Estimates, from a fitted model

Columns: ML-estimated highest phonon frequency [cm^-1]; ML-estimated bulk modulus [gigapascals]; ML-estimated Debye temperature [kelvins]
K3ZnCl5 (potassium zinc chloride) = 290 16 205
MnS1.96Se0.04O4 (P4_2/mbc) = 1000 41 331
Rb2LiY0.99Cr0.01Cl6 = 300 22 220
CrCO3 = 1500 120 650
Mn0.31Co2.69AsO6 = 850 140 460
Pb1.5In0.5Pt intermetallic (I4/mcm) = 160 90 169
Ba3GdB3O9 = 1200 90 371
Mo3CrMn3MgO16 = 930 80 409